The following values are all machine-learning estimates of the named functional's results, rather than calculations or measurements. Some random noise has been added.

Modelling an interface between Gd and SiGe(001) containing a single Cl interstitial (remark: an idealized interface) with surrogate r2SCAN, one finds that the dopant segregation energy is about -7.2 eV.
The dopant segregation energy that surrogate r2SCAN assigns to C substituting for Ge at the YSb (rock salt)/Ge(001) interface (remark: an idealized interface) is -0.6 eV.
The value we adopt for the surrogate r2SCAN segregation energy of an extra Sc atom between lattice sites at the interface of Si(111) with an overlayer of NbB (remark: an idealized interface) is -2.4 eV.
Surrogate r2SCAN puts the segregation energy (minimum dopant energy over interface sites minus its energy within the semiconductor) for S at an interstitial site at an interface site in the amorphous Hf0.5Zr0.5O1.45N0.36/Si(001) stack (remark: an idealized interface; a learned potential made the glass) at -1.88 eV.
As for the Cu interstitial at the interface of SiGe(110) with an overlayer of TiCu2Al (relaxed from COD 1541231) (remark: an idealized interface), the energy of segregation (dopant at the optimal interface site minus dopant in the semiconductor) with surrogate r2SCAN comes out at about -2.24 eV.
When one As atom in place of a host Ge atom at the junction of Ir2Si and Ge(111) (remark: an idealized interface) is treated with surrogate r2SCAN, the segregation energy per atom (most stable interface position minus a position inside the semiconductor) is -0.5 eV.
The interface segregation energy for interstitial Pt at the junction of Yb3Ge5 (AlB2 type with ordered vacancies) and Ge(001) (remark: an idealized interface), according to surrogate r2SCAN, is -3.5 eV.
For a system consisting of O at an interstitial site placed at the EuSi2-on-Si(001) interface (remark: an idealized interface), the surrogate r2SCAN bulk-to-interface transfer energy (dopant energy at the best interface site minus that in the semiconductor) is -2.20 eV.
Checked the surrogate r2SCAN interfacial segregation energy for one C atom in an interstitial position at the junction of amorphous Al0.6Hf0.4O1.7 and SiGe(001) (remark: an idealized interface; a learned potential made the glass) and got -0.93 eV.
